ML estimates for possibly hypothetical materials (not first-principles results).

When tetragonal CaMgN (P4<sub>2</sub>/mmc, no. 131) is calculated with ML-r2SCAN, the lowest plasma frequency is 0.79 eV.
When orthorhombic In<sub>5</sub>Ag (Cmmm, no. 65) is calculated with ML-r2SCAN, the lowest plasma frequency is 8.21 eV.
When orthorhombic Nb<sub>2</sub>Ni<sub>3</sub>Hf<sub>3</sub> (Pmmm, no. 47) is calculated with ML-r2SCAN, the lowest plasma frequency is 2.96 eV.
We ran ML-r2SCAN on monoclinic Zn<sub>2</sub>Pd<sub>2</sub>Si<sub>2</sub>As (C2/m, no. 12) and found that its lowest plasma frequency is 3.68 eV.
We ran ML-r2SCAN on orthorhombic MgCuNi<sub>4</sub>N<sub>2</sub> (Pnnm, no. 58) and found that its lowest plasma frequency is 2.10 eV.
We ran ML-r2SCAN on rhombohedral Ba<sub>6</sub>YAg<sub>9</sub>Sn<sub>18</sub> (R32, no. 155) and found that its lowest plasma frequency is 1.47 eV.
When orthorhombic HfTiB<sub>3</sub> (Cmcm, no. 63) is calculated with ML-r2SCAN, the lowest plasma frequency is 3.34 eV.
We ran ML-r2SCAN on trigonal Sr<sub>2</sub>IrAg<sub>6</sub> (P-3m1, no. 164) and found that its lowest plasma frequency is 3.57 eV.
When monoclinic Co<sub>3</sub>Se<sub>2</sub>S<sub>2</sub> (C2/m, no. 12) is calculated with ML-r2SCAN, the lowest plasma frequency is 0.54 eV.
When orthorhombic Y<sub>3</sub>HgSe<sub>2</sub> (Immm, no. 71) is calculated with ML-r2SCAN, the lowest plasma frequency is 2.83 eV.
We ran ML-r2SCAN on Hf2Ti5SN7 (P-6m2) and found that its lowest plasma frequency is 2.37 eV.
We ran ML-r2SCAN on rhombohedral KBaCdAg<sub>3</sub>Rh<sub>3</sub> (R3m, no. 160) and found that its lowest plasma frequency is 1.79 eV.
We ran ML-r2SCAN on rhombohedral VZn<sub>8</sub>CrPt<sub>2</sub> (R3m, no. 160) and found that its lowest plasma frequency is 2.13 eV.
When Ti2AsSe2 (R-3m) is calculated with ML-r2SCAN+rVV10, the lowest plasma frequency is 1.51 eV.
When tetragonal Sr<sub>6</sub>Mn<sub>3</sub>Ga<sub>14</sub>Co<sub>9</sub>Cu<sub>3</sub> (P-4m2, no. 115) is calculated with ML-r2SCAN, the lowest plasma frequency is 1.40 eV.
We ran ML-r2SCAN on orthorhombic Pd<sub>8</sub>Zn<sub>2</sub>Si (Immm, no. 71) and found that its lowest plasma frequency is 4.07 eV.
We ran ML-r2SCAN on hexagonal Sr<sub>4</sub>MgAs<sub>4</sub>Pt<sub>2</sub>Pb<sub>3</sub>Au<sub>2</sub> (P-6m2, no. 187) and found that its lowest plasma frequency is 0.99 eV.
When orthorhombic La<sub>3</sub>Al<sub>3</sub>Ge<sub>2</sub> (Cmcm, no. 63) is calculated with ML-r2SCAN, the lowest plasma frequency is 2.03 eV.
When orthorhombic NiAg<sub>2</sub> (Pnnm, no. 58) is calculated with ML-r2SCAN, the lowest plasma frequency is 4.90 eV.
When tetragonal La<sub>6</sub>C<sub>2</sub>S (I4/mmm, no. 139) is calculated with ML-r2SCAN, the lowest plasma frequency is 2.05 eV.
We ran ML-r2SCAN on orthorhombic Co<sub>2</sub>NiGe<sub>2</sub> (Pmc2<sub>1</sub>, no. 26) and found that its lowest plasma frequency is 1.88 eV.
We ran ML-r2SCAN on Hf12SeS6 (P-421c) and found that its lowest plasma frequency is 1.59 eV.
We ran ML-r2SCAN on Sr3Ti3Fe3CoPd18 (P4/mmm) and found that its lowest plasma frequency is 1.77 eV.
When tetragonal La<sub>5</sub>CoAl<sub>19</sub> (I4mm, no. 107) is calculated with ML-r2SCAN, the lowest plasma frequency is 2.15 eV.
We ran ML-r2SCAN on orthorhombic La<sub>4</sub>Rh<sub>2</sub>O (Cmce, no. 64) and found that its lowest plasma frequency is 1.72 eV.
When orthorhombic CrRuRh<sub>2</sub> (Pmm2, no. 25) is calculated with ML-r2SCAN, the lowest plasma frequency is 3.69 eV.
When La6Si2NO (P21/c) is calculated with ML-r2SCAN+rVV10, the lowest plasma frequency is 1.60 eV.
We ran ML-r2SCAN on trigonal LuMg<sub>2</sub>Rh<sub>3</sub> (P-3m1, no. 164) and found that its lowest plasma frequency is 5.27 eV.
We ran ML-r2SCAN+rVV10 on Cr2SnTe2IrSe5 (R3m) and found that its lowest plasma frequency is 0.65 eV.
When tetragonal Ti<sub>4</sub>Nb<sub>2</sub>Al<sub>16</sub>Co<sub>7</sub> (I-42m, no. 121) is calculated with ML-r2SCAN, the lowest plasma frequency is 1.39 eV.
We ran ML-r2SCAN on tetragonal Ba<sub>2</sub>CdGa<sub>7</sub> (P-4m2, no. 115) and found that its lowest plasma frequency is 2.72 eV.
We ran ML-r2SCAN on orthorhombic Fe<sub>2</sub>NiGa<sub>5</sub> (Pbam, no. 55) and found that its lowest plasma frequency is 2.08 eV.